Machine-learning estimates, not calculations

* wurtzite GaN [P63mc], Nb on Ga's site next to O on N's site: ML-HSE binding energy (positive if they attract) (Nb_Ga(0) + O_N(+1) → Nb_Ga–O_N(+1)) 0.29 eV
* m-hafnium(IV) oxide, Li–Li defect pair (Li_{i}–Li_{i}): ML-HSE binding energy (positive if they attract) (Li_i(+1) + Li_i(+1) → Li_i–Li_i(+2)) -0.1 eV